ML estimates for materials that may not exist (not calculations):

Ba₃P₂O₈ (0001) grown on hexagonal Co (0001) by ML-r2SCAN+rVV10 (remark: this method failed a lab check) → W_sep 0.57 J/m²
Fm-3m Ca(100) on Cmcm ZrTe5(010) by ML-r2SCAN+rVV10 (remark: this method failed a lab check) → W_sep 1.81 J/m²
ScPd₃ (111) grown on YCo₅ (10-10) by ML-r2SCAN+rVV10 (remark: this method failed a lab check) → W_sep 3.70 J/m²
CoAl (110) grown on AlSb (110) by ML-r2SCAN+rVV10 (remark: this method failed a lab check) → W_sep 2.03 J/m²
AlB₂ (10-11) grown on CaZrO₃ (010) by ML-r2SCAN+rVV10 (remark: this method failed a lab check) → W_sep 1.57 J/m²
Pnma Sr2Ge(100) on P4/nmm Ba2OTe(001) by ML-r2SCAN+rVV10 (remark: this method failed a lab check) → W_sep 0.45 J/m²
R-3m NaHoS2(0001) on Cmc21 K2S3(010) by ML-r2SCAN+rVV10 (remark: this method failed a lab check) → W_sep 0.65 J/m²
Fm-3m TiN(100) on P63/mmc Mg(0001) by ML-r2SCAN+rVV10 (remark: this method failed a lab check) → W_sep 1.01 J/m²
Mo₂BC (0001) (P6₃/mmc) grown on CaMg₂As₂ (10-11) by ML-r2SCAN+rVV10 (remark: this method failed a lab check) → W_sep 1.87 J/m²
I4/mmm Na3PaF8(001) on P63/mmc GaSe(0001) by ML-r2SCAN+rVV10 (remark: this method failed a lab check) → W_sep 0.18 J/m²
Immm LiC(101) on P2/c Lu2WO6(001) by ML-r2SCAN+rVV10 (remark: this method failed a lab check) → W_sep 1.37 J/m²
Pm-3m TbHg(100) on R-3m CdCN2(01-12) by ML-r2SCAN+rVV10 (remark: this method failed a lab check) → W_sep 2.46 J/m²
I-43d Y2C3(100) on Pnma Sb2Se3(100), fit 2 by ML-r2SCAN+rVV10 (remark: this method failed a lab check) → W_sep 1.65 J/m²
P-3m1 TiTe2(0001) on I4/mcm KN3(100) by ML-r2SCAN+rVV10 (remark: this method failed a lab check) → W_sep 0.21 J/m²
CuTe (001) grown on GaF₃ (01-12) by ML-r2SCAN+rVV10 (remark: this method failed a lab check) → W_sep 0.18 J/m²
Os (0001) grown on TiN (100) by ML-r2SCAN+rVV10 (remark: this method failed a lab check) → W_sep 2.83 J/m²
CoSn (10-10) grown on PtIn₂ (111) by ML-r2SCAN+rVV10 (remark: this method failed a lab check) → W_sep 2.06 J/m²
Bi₂O₂Te (101) grown on cubic GaN (110) by ML-r2SCAN+rVV10 (remark: this method failed a lab check) → W_sep 0.90 J/m²
Ca₃WO₆ (010) grown on AlN (10-10) by ML-r2SCAN+rVV10 (remark: this method failed a lab check) → W_sep 2.42 J/m²
YSb (100) grown on CaB₂O₄ (001) by ML-r2SCAN+rVV10 (remark: this method failed a lab check) → W_sep 0.53 J/m²
Co₂MnGe (100) grown on HfPdSn (100) by ML-r2SCAN+rVV10 (remark: this method failed a lab check) → W_sep 3.42 J/m²
BeO (11-20) grown on MoGe₂ (001) by ML-r2SCAN+rVV10 (remark: this method failed a lab check) → W_sep 0.95 J/m²
Pd (100) grown on δ-NbN (100) by ML-r2SCAN+rVV10 (remark: this method failed a lab check) → W_sep 3.05 J/m²
Nb₂C (201) grown on Cu₂ZnSnSe₄ (100) by ML-r2SCAN+rVV10 (remark: this method failed a lab check) → W_sep 2.47 J/m²